Machine-learning estimates, not calculations

surrogate DFT-HSE06 gives the (Ca_Y + Sr_Y) complex in cubic yttrium oxide [#206] a binding energy E_b ((Ca_Y-Sr_Y)²⁻ from Ca_Y⁻ + Sr_Y⁻, energy released on pairing) of -0.21 eV.